Estimated by a model fitted to DFT

Within ML-r²SCAN+rVV10, Fd-3m Mg2GeO4(110) on Fddd Sc2Te3(001) is found to have a work of separation (WoS) of 1.4 J m-2.

Al(111) on ZrO2(111) (baddeleyite structure) was studied in ML-r²SCAN+rVV10 (remark: this method failed a lab check: a work of adhesion's change between two substrates), where its interfacial cleavage energy equals 1.1 J m-2.

FeSn (0001) on top of Rh (111) was studied in ML-r²SCAN+rVV10, where its work of separation (WoS) equals 5 J m-2.

Within ML-r²SCAN+rVV10, the Zr (0001)/TaN-terminated ε-TaN-structured TaN (0001) interface (remark: this method has passed no lab check, and failed one on pairs that react) is found to have an interfacial cleavage energy of 5.2 J m-2.

Within ML-r²SCAN+rVV10, the Cu3Au (111)/SrF2 (111) interface (remark: this method failed a lab check: a work of adhesion's change between two substrates) is found to have an interfacial cleavage energy of 0.5 J m-2.

Within ML-r²SCAN+rVV10, LiPd (10-10) on top of PbSe (100) (remark: this method failed a lab check: work of separation) is found to have a work of separation (WoS) of 1.6 J m-2.

Within ML-r²SCAN+rVV10, Pm-3m TbZn(110) on Pm-3n Nb3Te(100) is found to have a work of separation (WoS) of 3 J m-2.

Within ML-r²SCAN+rVV10, Na2Se (110) on top of K2PtCl6 (100) is found to have a work of separation (WoS) of 0.4 J m-2.

P-6m2 LiPd(0001) on R-3m Bi4Se3(0001) was studied in ML-r²SCAN+rVV10, where its work of separation (WoS) equals 1.5 J m-2.

Within ML-r²SCAN+rVV10, NbAs (001) on top of MgWO4 (010) (remark: this method failed a lab check: work of separation) is found to have a work of separation (WoS) of 2.4 J m-2.

the Sr (001)/α-silicon nitride-structured Si3N4 (10−10) interface was studied in ML-r²SCAN+rVV10 (remark: this method failed its lab check), where its interfacial cleavage energy equals 2 J m-2.

the Ag (111)/WO2 (100) interface was studied in ML-r²SCAN+rVV10 (remark: this method has passed no lab check, and failed one on pairs that react), where its interfacial cleavage energy equals 1.1 J m-2.

R-3 Pd20Te7(11-20) on Fm-3m Ir(110) was studied in ML-r²SCAN+rVV10, where its work of separation (WoS) equals 3.7 J m-2.

Within ML-r²SCAN+rVV10, Nb3Si (100) on top of Ta2Te3 (20-1) is found to have a work of separation (WoS) of 1.4 J m-2.

Fe2B (211) on top of Pd (110) was studied in ML-r²SCAN+rVV10, where its work of separation (WoS) equals 4.1 J m-2.

Within ML-r²SCAN+rVV10, P63/mcm Nb5N6(10-10) on R-3m Bi(01-12) is found to have a work of separation (WoS) of 1.9 J m-2.